Estimates, from a fitted model

ML-estimated phonon thermal conductivity [W/(m K)]
Ga0.3Fe0.7Sb: 2.6
Ag₀.₇InZn₀.₃Se₂: 0.9
Ta₃Pd₂Si₃: 10
Pb0.2Sn0.8S: 0.69
Ba0.9Ca0.1Pd0.8Bi2: 0.74
cubic RuGe₀.₁₆Sb₂Te₀.₈₄ (No. 204): 1.3
SiBiNi: 4.6
Na₂.₉₇K₀.₀₃Sb: 1.0
AuLuPb: 3.7
Ti₁₁TlW₆Se₁₂: 4.5
CeCoAg: 3.1
cubic ZnTi(ZrSb)₂ (No. 216): 5.1
LaSn₃Ag: 1.7
orthorhombic Ho₀.₆Sr₀.₄NiSn (No. 62): 2.7
AsH₃: 3.9
BaMo3S4: 3.4